At the ML-r2SCAN level, RbKLi6Si2O8 (C2/m) shows a transverse sound speed of 3.78 km/s.

According to ML-r2SCAN, SiPd7As2 (I4/mmm) has a transverse sound speed of 2.04 km/s.

According to ML-r2SCAN, La3Pt4Al7 (C2/m) has a transverse sound speed of 2.19 km/s.

At the ML-r2SCAN level, RuAu2InSe4 (I-42m) shows a transverse sound speed of 1.27 km/s.